Surrogate-model predictions

ML-predicted DFT-r2SCAN predicts that interstitial Cr diffusion in polar orthorhombic hafnium oxide (2+ charge state) has a migration barrier of 2.64 eV.

ML-estimated DFT-HSE06 predicts that a defect pair of a B substitutional on Ti and a Sr substitutional on Ti (BTi–SrTi) in anatase titanium dioxide (remark: shallow levels aren't counted) has a transition level above valence band (-1/-3) of 1.81 eV.

ML-estimated DFT-HSE06 gives a defect pair of a Si-on-C antisite defect and a Zn substitutional on C (SiC–ZnC) in 4H-silicon carbide [P6₃mc] (remark: shallow levels aren't counted) a transition level above valence band (0/-1) of 1.68 eV.

ML-estimated DFT-r2SCAN gives vacancy-assisted diffusion of substitutional P on Ga sites in wurtzite gallium nitride (1- charge state) a migration barrier of 3.41 eV.

surrogate DFT-HSE06 gives a defect pair of a Mo substitutional on Ga and a Zn substitutional on Ga (MoGa–ZnGa) in beta-gallium oxide [C2/m] (remark: shallow levels aren't counted) a transition level below conduction band (0/-1) of 0.58 eV.

ML-estimated DFT-HSE06 gives a defect pair of a S substitutional on O and an Y substitutional on Si (SO–YSi) in α-quartz silica [P3₂21] (remark: shallow levels aren't counted) a transition level below conduction band (+2/+1) of 6.37 eV.

estimated DFT-HSE06 predicts that N on O's site next to Re on Hf's site in HfZrO4 [Pc] (an ordered alloy) has a binding energy (positive if they attract) (Fermi level at the host's own trapped hole's level) of -1.81 eV.

surrogate DFT-HSE06 predicts that a defect pair of a Ga substitutional on Si and a Si-on-N antisite defect (GaSi–SiN) in β-silicon nitride [P6₃/m] (remark: shallow levels aren't counted) has a transition level below conduction band (0/-2) of 1.89 eV.

ML-predicted DFT-HSE06 predicts that a defect pair of a Ti substitutional on Ga and a K interstitial (Ti_Ga–Kᵢ) in ZB gallium arsenide (remark: shallow levels aren't counted) has a transition level above valence band (+2/+1) of 0.36 eV.

ML-predicted DFT-HSE06 gives a defect pair of a C substitutional on Te and a Cl substitutional on Te (CTe–ClTe) in sphalerite-type cadmium telluride a binding energy (positive if they attract) (between neutral defects) of 1.19 eV.

surrogate DFT-HSE06 gives Sc on In's site next to Sr on In's site in InGaZnO4 [P2/m] (an ordered alloy) (remark: shallow levels aren't counted) a transition level above valence band (+1/0) of 0.22 eV.

surrogate DFT-HSE06 gives a defect pair of a Ga substitutional on Al and a Mn substitutional on Al (GaAl–MnAl) in wurtzite aluminum nitride a binding energy (positive if they attract) (Ga_Al(0) + Mn_Al(+2) → Ga_Al–Mn_Al(+2)) of -0.01 eV.

estimated DFT-HSE06 gives Nb on Zr's site next to interstitial Co in monoclinic ZrO2 [P21/c] a binding energy (positive if they attract) (between neutral defects) of 0.4 eV.

surrogate DFT-HSE06 predicts that a defect pair of a Ga substitutional on La and a Li substitutional on La (GaLa–LiLa) in A-type lanthanum oxide has a binding energy (positive if they attract) (Fermi level at the conduction band's bottom) of -0.1 eV.

ML-estimated DFT-HSE06 gives a defect pair of a substitutional Si atom and a substitutional Sn atom (SiC–SnC) in cubic diamond (carbon) (remark: shallow levels aren't counted) a transition level above valence band (+1/0) of 1.18 eV.

surrogate DFT-HSE06 predicts that a defect pair of a N substitutional on P and a Cl interstitial (N_P–Clᵢ) in zinc blende gallium phosphide has a binding energy (positive if they attract) (Fermi level at mid-gap) of 0.73 eV.

estimated DFT-HSE06 predicts that a defect pair of an As substitutional on O and a Zn substitutional on Y (AsO–ZnY) in bixbyite yttrium oxide has a binding energy (positive if they attract) (As_O(+2) + Zn_Y(-1) → As_O–Zn_Y(+1)) of 2.4 eV.

ML-predicted DFT-HSE06 gives a defect pair of a substitutional Al atom and a substitutional F atom (AlGe–FGe) in diamond-cubic germanium a binding energy (positive if they attract) (Al_Ge(-1) + F_Ge(+2) → Al_Ge–F_Ge(+1)) of 1.63 eV.

ML-estimated DFT-HSE06 gives a defect pair of a W substitutional on Al and the O vacancy (WAl–VO) in sapphire (alumina) a binding energy (positive if they attract) (between neutral defects) of 1.69 eV.

ML-predicted DFT-r2SCAN predicts that interstitial Zr diffusion in wurtzite beryllium oxide (2+ charge state) has a migration barrier of 1.73 eV.

ML-estimated DFT-HSE06 predicts that a defect pair of a B substitutional on Ga and a N interstitial (B_Ga–Nᵢ) in CuAu-I ordered InGaAs₂ [P4̄m2] (ordered alloy) has a binding energy (positive if they attract) (B_Ga(0) + N_i(0) → B_Ga–N_i(0)) of 0.66 eV.

ML-DFT-HSE06 gives a defect pair of a F interstitial and a H interstitial (Fᵢ–Hᵢ) in h-boron nitride (remark: shallow levels aren't counted) a transition level above valence band (0/-2) of 4.6 eV.

ML-estimated DFT-HSE06 predicts that P on Si's site next to interstitial vanadium (V, which isn't a vacancy) in Si2N2O [Cmc21] (remark: shallow levels aren't counted) has a transition level above valence band (0/-1) of 4.87 eV.

ML-estimated DFT-r2SCAN gives vacancy-assisted diffusion of substitutional Hf on Ni sites in fcc nickel a migration barrier of 1.36 eV.

ML-DFT-HSE06 gives a defect pair of an Al substitutional on W and a Se substitutional on S (AlW–SeS) in 2H-tungsten disulfide [P6₃/mmc] a binding energy (positive if they attract) (Al_W(-1) + Se_S(0) → Al_W–Se_S(-1)) of 0.02 eV.

ML-predicted DFT-HSE06 gives Sr on W's site next to Ti on W's site in 2H-WSe2 [P63/mmc] (remark: shallow levels aren't counted) a transition level above valence band (-2/-3) of 1.34 eV.

ML-DFT-HSE06 gives a defect pair of a substitutional Ti atom and a Ni interstitial (Ti_Si–Niᵢ) in c-silicon a binding energy (positive if they attract) (between neutral defects) of 0.15 eV.

surrogate DFT-HSE06 gives a defect pair of a Si substitutional on Ge and a Na interstitial (Si_Ge–Naᵢ) in α-quartz germanium dioxide [P3₁21] (remark: shallow levels aren't counted) a transition level above valence band (+1/-1) of 4.8 eV.

surrogate DFT-HSE06 gives a defect pair of a Li substitutional on Mg and a S substitutional on O (LiMg–SO) in rock salt magnesium oxide a binding energy (positive if they attract) (Li_Mg(-1) + S_O(+1) → Li_Mg–S_O(0)) of 1.14 eV.

ML-predicted DFT-r2SCAN gives Ta migration by the interstitial mechanism in SnO2 [P42/mnm] (rutile, charge +2) a migration barrier of 1.35 eV.

estimated DFT-HSE06 gives a defect pair of a C substitutional on O and a S substitutional on O (CO–SO) in bixbyite indium oxide (remark: shallow levels aren't counted) a transition level above valence band (+6/+4) of 1.19 eV.

estimated DFT-HSE06 gives interstitial C next to interstitial Li in 2H-MoS2 [P63/mmc] a binding energy (positive if they attract) (C_i(+2) + Li_i(+1) → C_i–Li_i(+3)) of -0.47 eV.